Task: estimate the ML-r2SCAN result for Bi2CrO6 (116) in I4_1/acd.
Answer: filled surface-state level above Ev 0.259 eV